Surrogate-model predictions

[ML-predicted HSE06 hybrid DFT] o-hafnium oxide (Pca2_1), Mg_Hf-Mn_Hf associate: complex binding energy (Mg_Hf[0] + Mn_Hf[+] → (Mg_Hf–Mn_Hf)[+], positive = bound) = 0.77 eV
[ML-HSE06 hybrid DFT] α-tin monoxide, Na_Sn-Cr_i associate: complex binding energy (Na_Sn[-] + Cr_i[2+] → (Na_Sn–Cr_i)[+], positive = bound) = 0.94 eV
[ML-estimated HSE06 hybrid DFT] 4H-SiC (P63mc), P on Si's site next to a vacancy of C: complex binding energy (P_Si[+] + V_C[2-] → (P_Si–V_C)[-], positive = bound) = 2.44 eV
[estimated HSE06 hybrid DFT] ZrSiO4 (I41/amd), Fe on Si's site next to N on O's site: complex binding energy (Fe_Si[-] + N_O[0] → (Fe_Si–N_O)[-], positive = bound) = 0.45 eV
[estimated HSE06 hybrid DFT] Si2N2O (Cmc21), Mg on Si's site next to Sn on Si's site (remark: shallow levels aren't counted): transition level (2-/4-) above E_v = 5.81 eV
[ML-estimated HSE06 hybrid DFT] 2H-molybdenum disulfide (P6_3/mmc), F_S-Nb_Mo associate: complex binding energy (Fermi level in the middle of the gap, positive = bound) = 0.63 eV
[ML-estimated HSE06 hybrid DFT] cubic indium oxide, S_O-Si_O associate (remark: shallow levels aren't counted): transition level (6+/4+) above E_v = 1.05 eV
[estimated HSE06 hybrid DFT] tetragonal strontium titanate, N_O-Nb_Sr associate: complex binding energy (N_O[-] + Nb_Sr[+] → (N_O–Nb_Sr)[0], positive = bound) = 0.24 eV
[ML-r2SCAN meta-GGA] TiO2 (I41/amd), F migration by the vacancy mechanism, anatase, on O's site, paired with a vacancy of O, charge +3: migration barrier = 1.25 eV
[ML-HSE06 hybrid DFT] Sc2O3 (Ia-3), W migration by the interstitial mechanism, bixbyite, charge 0: migration barrier = 2.19 eV
[ML-estimated HSE06 hybrid DFT] wurtzite zinc oxide (P6_3mc), Ag_Zn-Hf_Zn associate (remark: shallow levels aren't counted): double donor level (2+/+) above E_v = 0.33 eV
[ML-HSE06 hybrid DFT] beta-silicon nitride (P6_3/m), Be_Si-N_i associate: complex binding energy (Be_Si[2-] + N_i[-] → (Be_Si–N_i)[3-], positive = bound) = -0.94 eV